Surrogate-model predictions

{"compound": "rutile TiO2", "system": "Te_i migration, doubly positive", "method": "ML-DFT (r2SCAN)", "migration barrier [eV]": 1.27}
{"compound": "diamond-cubic Ge", "system": "vacancy-mediated vanadium diffusion on the Ge sublattice, net charge 0", "method": "surrogate DFT (r2SCAN)", "migration barrier [eV]": 1.22}
{"compound": "GeO2", "space_group": "P3121", "system": "H migration by the interstitial mechanism, α-quartz, charge -1", "method": "surrogate DFT (r2SCAN)", "migration barrier [eV]": 0.63}
{"compound": "wurtzite AlN", "space_group": "P63mc", "system": "As on N's site next to La on Al's site", "method": "surrogate hybrid DFT (HSE06)", "remark": "shallow levels aren't counted", "(2+/1+) defect level above the top of the valence band [eV]": 1.22}